# Learned estimates of DFT results for possibly hypothetical materials (not simulated directly)

Q: What does ML-r²SCAN with HSE06 band edges give for Pt at the Sc position in ScRhF6 [R-3, #148] (in the growth regime where the defect forms most readily) (remark: further charges may be stable)?
A: The formation energy with Fermi level in mid gap is 0.36 eV.

Task: estimate the ML model of the study of a defect (r²SCAN, against HSE06's band edges) result for interstitial S in Ba2ZnO3 [C2/c] (remark: further charges may be stable).
Answer: defect's formation energy in mid-gap, under the growth that favours it 3.16 eV

Q: What does ML-r²SCAN with HSE06 band edges give for S on As's site in Ti2Ir2SbAs [Pm] (in the growth that favours it most) (remark: further charges may be stable)?
A: The formation energy with Fermi level in mid gap is 1.78 eV.

Q: What does ML-r²SCAN+rVV10 with HSE06 band edges give for Al at the Be position in BeCdSn2As4 [I-4, #82] (in the growth regime where the defect forms most readily) (remark: further charges may be stable)?
A: The formation energy with Fermi level in mid gap is 0.06 eV.